Estimates for ideal, clean interfaces

cubic V3Sn (111)/rhombohedral RbSmO2 (0001) interface / ML-predicted r2SCAN+rVV10 (remark: this method failed a lab check: work of separation) / W_sep: 0.55 J/m2
orthorhombic NiGe (001)/cubic Rb2PtCl6 (100) interface / ML-predicted r2SCAN+rVV10 (remark: this method failed a lab check: work of separation) / W_sep: 0.32 J/m2
cubic SrSe (100)/B1 CdO (100) interface / ML-predicted r2SCAN+rVV10 / W_sep: 0.71 J/m2
rutile-type RuO2 (101)/tetragonal Ir3Si (101) interface / ML-predicted r2SCAN+rVV10 / W_sep: 2.81 J/m2
orthorhombic V3B4 (001)/B2 NdZn (110) interface / ML-predicted r2SCAN+rVV10 / W_sep: 3.32 J/m2
B2 SmRh (100)/rhombohedral KHoS2 (0001) interface / ML-predicted r2SCAN+rVV10 (remark: this method failed a lab check: work of separation) / W_sep: 0.82 J/m2
Pnma Ir2Si(001) on I41md NbP(103) / ML-predicted r2SCAN+rVV10 / W_sep: 3.15 J/m2
orthorhombic Bi2TeO6 (010)/tetragonal CaMoO4 (001) interface / ML-predicted r2SCAN+rVV10 / W_sep: 1.13 J/m2
R-3m TlSbTe2(0001) on P63mc CdSe(0001)A / ML-predicted r2SCAN+rVV10 / W_sep: 0.28 J/m2
hexagonal Be (0001)/tetragonal Ba2OTe (001) interface / ML-predicted r2SCAN+rVV10 (remark: this method failed a lab check: work of separation) / W_sep: 0.59 J/m2
D03 LaMg3 (100)/rhombohedral HgIn (11-20) interface / ML-predicted r2SCAN+rVV10 / W_sep: 1.92 J/m2
β-Co (111)/hexagonal TaSi2 (10-10) interface / ML-predicted r2SCAN+rVV10 / W_sep: 4.13 J/m2
cubic SrPd2 (111)/hexagonal Cd (0001) interface / ML-predicted r2SCAN+rVV10 / W_sep: 1.74 J/m2
cubic FeNi3 (100)/tetragonal LaOCl (001) interface / ML-predicted r2SCAN+rVV10 (remark: this method failed a lab check: work of separation) / W_sep: 0.82 J/m2
orthorhombic PdF4 (010)/cubic HfO2 (111) interface / ML-predicted r2SCAN+rVV10 / W_sep: 1.29 J/m2
InSe (0001) (P63/mmc)/cubic AlAs (110) interface / ML-predicted r2SCAN+rVV10 / W_sep: 0.17 J/m2
Ca (001)/KCl (110) interface / ML-predicted r2SCAN+rVV10 (remark: this method failed a lab check: a work of adhesion's change between two substrates) / W_sep: 0.48 J/m2
cubic Yb (100)/t-ZrO2 (100) interface / ML-predicted r2SCAN+rVV10 (remark: this method failed a lab check: work of separation) / W_sep: 1.32 J/m2
tetragonal Y2BiO2 (001)/orthorhombic Bi2GeO5 (110) interface / ML-predicted r2SCAN+rVV10 (remark: this method failed a lab check: work of separation) / W_sep: 2.53 J/m2
R-3m PdCoO2(0001) on Cmc21 MoP2(111) / ML-predicted r2SCAN+rVV10 / W_sep: 4.38 J/m2
tetragonal KAlF4 (001)/trigonal MgI2 (0001) interface / ML-predicted r2SCAN+rVV10 / W_sep: 0.1 J/m2
cubic La (110)/orthorhombic BaAg2 (112) interface / ML-predicted r2SCAN+rVV10 / W_sep: 1.54 J/m2
rhombohedral PtTe (0001)/cubic KMgF3 (100) interface / ML-predicted r2SCAN+rVV10 (remark: this method failed a lab check: work of separation) / W_sep: 0.25 J/m2
orthorhombic ZrSi (010)/orthorhombic Bi2SiO5 (100) interface / ML-predicted r2SCAN+rVV10 (remark: this method failed a lab check: work of separation) / W_sep: 2.35 J/m2